Estimated by a model fitted to DFT

Within ML-hybrid DFT (HSE06), the $\mathrm{V_{Ga}}$–$\mathrm{Y_{Ga}}$ center in wurtzite gallium mononitride (remark: shallow levels aren't counted) is found to have a (+1/0) charge transition level above the VBM of 0.62 eV.
The $\mathrm{Te_{O}}$–$\mathrm{N_{O}}$ center in α-quartz silicon(IV) oxide (space group P3$_{2}$21) was studied in ML-estimated hybrid DFT (HSE06) (remark: shallow levels aren't counted), where its (+2/+1) charge transition level above the VBM equals 1.16 eV.
Within ML-estimated hybrid DFT (HSE06), Mg on Si's site next to Ru on C's site in 4H-SiC (space group P63mc) (remark: shallow levels aren't counted) is found to have a (+2/+1) charge transition level above the VBM of 1.1 eV.
The $\mathrm{V_{Ga}}$–$\mathrm{Se_{As}}$ center in zinc-blende gallium monoarsenide was studied in estimated hybrid DFT (HSE06) (remark: shallow levels aren't counted), where its (−1/−2) charge transition level above the VBM equals 0.45 eV.
The $\mathrm{C_{i}}$–$\mathrm{Mg_{Al}}$ center in θ-aluminum(III) oxide was studied in ML-estimated hybrid DFT (HSE06) (remark: shallow levels aren't counted), where its (0/−1) charge transition level above the VBM equals 3.76 eV.
Within ML-estimated hybrid DFT (HSE06), vanadium at an interstitial site complexed with an O substitutional on As in B3 aluminium arsenide (remark: shallow levels aren't counted) is found to have a (0/−1) charge transition level above the VBM of 2.02 eV.
Cd on Al's site next to Si on N's site in wurtzite AlN (space group P63mc) was studied in surrogate hybrid DFT (HSE06) (remark: shallow levels aren't counted), where its (0/−1) charge transition level above the VBM equals 2.8 eV.
The $\mathrm{Sc_{Hf}}$–$\mathrm{N_{O}}$ center in baddeleyite-type hafnium(IV) oxide was studied in surrogate hybrid DFT (HSE06) (remark: shallow levels aren't counted), where its (+4/+3) charge transition level above the VBM equals 0.75 eV.
Within ML-estimated hybrid DFT (HSE06), the $\mathrm{V_{Si}}$–$\mathrm{Ge_{Si}}$ center in diamond cubic elemental silicon (remark: shallow levels aren't counted) is found to have a (+1/0) charge transition level above the VBM of 0.21 eV.
Within surrogate hybrid DFT (HSE06), the $\mathrm{W_{Mo}}$–$\mathrm{Ga_{Mo}}$ center in molybdenite (moly disulfide) (space group P6$_{3}$/mmc) (remark: shallow levels aren't counted) is found to have a (−2/−3) charge transition level above the VBM of 1.14 eV.
The $\mathrm{W_{La}}$–$\mathrm{Ca_{Al}}$ center in rhombohedral perovskite lanthanum aluminium oxide was studied in ML-estimated hybrid DFT (HSE06) (remark: shallow levels aren't counted), where its (−1/−2) charge transition level above the VBM equals 4.92 eV.
Within ML-hybrid DFT (HSE06), the $\mathrm{Be_{La}}$–$\mathrm{B_{La}}$ center in A-type lanthanum sesquioxide (remark: shallow levels aren't counted) is found to have a (−3/−4) charge transition level above the VBM of 5.12 eV.
Mg on Si's site next to interstitial Na in zinc-blende SiGe (space group F-43m) (an ordered alloy) was studied in ML-predicted hybrid DFT (HSE06) (remark: shallow levels aren't counted), where its (0/−1) charge transition level above the VBM equals 0.06 eV.
The $\mathrm{Nb_{Si}}$–$\mathrm{As_{N}}$ center in sinoite (disilicon dinitride oxide) was studied in ML-hybrid DFT (HSE06) (remark: shallow levels aren't counted), where its (+1/0) charge transition level above the VBM equals 3.23 eV.
Within estimated hybrid DFT (HSE06), the $\mathrm{Fe_{Cu}}$–$\mathrm{Cl_{O}}$ center in red copper oxide (Cu$_{2}$O) (space group Pn-3m) (remark: shallow levels aren't counted) is found to have a (+2/+1) charge transition level above the VBM of 0.32 eV.
The $\mathrm{Sr_{Si}}$–$\mathrm{Sc_{Si}}$ center in beta-trisilicon tetranitride (space group P6$_{3}$/m) was studied in surrogate hybrid DFT (HSE06) (remark: shallow levels aren't counted), where its (0/−1) charge transition level above the VBM equals 1 eV.